Predictions of a model fitted to DFT for materials that may not exist.

## bilayer V2Te2O7F2
ML-r²SCAN+rVV10 results
remark: this method failed a lab check
work of adhesion (W_ad): 0.79 J/m²

## amorphous Sr-Si-Mg-O (cation ratio Sr:Si:Mg = 45:32:23)
ML-r²SCAN results
remark: a learned potential made the glass
estimated band gap including tail states: 4.0 eV